Properties predicted by machine learning for materials that may not exist (not first-principles results)

crystal; space group; theory; sunlight absorbed by an opaque piece [%]
Mn2RhN; R3m; ML-r²SCAN; 38
Sc4Mg3Ni; P4/mmm; ML-r²SCAN; 41
Zr6TaMn11Nb2Pt; P3m1; ML-r²SCAN; 40
Y3Cu2; P4/mbm; ML-r²SCAN; 37
Co2Ni6Cu3; P2/m; ML-r²SCAN; 28
BaNiZnGe2; I-4m2; ML-r²SCAN; 48
Rh4Ir5Au; P4/mmm; ML-r²SCAN; 19
Ag4Si15Al; P4/mmm; ML-r²SCAN; 47
MgAl2Ni3Pt6; P4/mmm; ML-r²SCAN; 36
NiPSe; P2_13; ML-r²SCAN; 48
FeGa4; I-43d; ML-r²SCAN; 42
Ti3Al2In; P4/mmm; ML-r²SCAN; 45